CsYMnTe3 (Cmcm); ML-r2SCAN+rVV10; bulk elastic modulus: 22 GPa
La2AlGe (P21/m); ML-r2SCAN+rVV10; bulk elastic modulus: 58 GPa
Ca15Te3IrPd9Pb4 (P-3m1); ML-r2SCAN; bulk elastic modulus: 51 GPa
Ga6Bi2Se3S9 (P3); ML-r2SCAN+rVV10; bulk elastic modulus: 29 GPa
Ag2MnSe3S (P63/mmc); ML-r2SCAN+rVV10; bulk elastic modulus: 63 GPa
AgCu(SeO4)2 (P-1); ML-r2SCAN; bulk elastic modulus: 43 GPa
Ca3Sc10Pb2O15F5 (Cmcm); ML-r2SCAN; bulk elastic modulus: 103 GPa
BaMgBeH6 (Cmcm); ML-r2SCAN+rVV10; bulk elastic modulus: 42 GPa
Ca2Y5Co2O (R3m); ML-r2SCAN; bulk elastic modulus: 43 GPa
CuVNbO6 (C2/c); ML-r2SCAN; bulk elastic modulus: 123 GPa
Al3Ru2F (P4/mmm); ML-r2SCAN; bulk elastic modulus: 154 GPa
HfVIn5 (P4/mmm); ML-r2SCAN; bulk elastic modulus: 76 GPa
Ta7Ru16Al9 (Fm-3m); ML-r2SCAN; bulk elastic modulus: 255 GPa
La6AuTe5 (R3m); ML-r2SCAN; bulk elastic modulus: 56 GPa
Sc10Co2Cu2AgSn2 (Cmcm); ML-r2SCAN; bulk elastic modulus: 80 GPa
DyAl4In (F-43m); ML-PBEsol; bulk elastic modulus: 79 GPa
MgSn2Te2 (P-3m1); ML-r2SCAN+rVV10; bulk elastic modulus: 37 GPa
Ta29SbN50 (Amm2); ML-r2SCAN; bulk elastic modulus: 244 GPa
NbAs2 (Pnma); ML-LDA; bulk elastic modulus: 152 GPa
MgSb2(BF4)2F6 (R-3); ML-r2SCAN+rVV10; bulk elastic modulus: 23 GPa
WZn7Ge8As12P4 (P1); ML-r2SCAN; bulk elastic modulus: 73 GPa
Ba7Ca8Mo8PbF56 (P21/c); ML-r2SCAN+U; bulk elastic modulus: 55 GPa
SiSnIr2Ru2W (P-1); ML-r2SCAN; bulk elastic modulus: 264 GPa
Rb14Si7Pt7C20 (Cm); ML-r2SCAN; bulk elastic modulus: 49 GPa
CoV(PO4)2 (P21/m); ML-r2SCAN+U; bulk elastic modulus: 61 GPa
La2Ru2Sn2C (C2/m); ML-r2SCAN; bulk elastic modulus: 87 GPa
Ca4Al3VAg6Au18 (P4/mmm); ML-r2SCAN; bulk elastic modulus: 103 GPa
Ba2PbBi2 (Immm); ML-r2SCAN; bulk elastic modulus: 31 GPa
MgAgP (Cmcm); ML-PBEsol; bulk elastic modulus: 74 GPa
P11As4 (C2/m); ML-r2SCAN; bulk elastic modulus: 24 GPa
YAl4C4 (P-3m1); ML-r2SCAN; bulk elastic modulus: 165 GPa
TiGeO4 (Pmmm); ML-r2SCAN; bulk elastic modulus: 246 GPa